Output of a DFT surrogate for real and hypothetical materials (not calculations).

At the ML-r2SCAN meta-GGA level, Co9Ge10Rh6 (space group R-3) shows a mean interband ε″ (800–2500 nm) of 31.4. According to ML-r2SCAN meta-GGA, LiTaNb2Tl2F18 (space group P-1) has a valence-band separation E_v1 − E_v2 of 0.090 eV.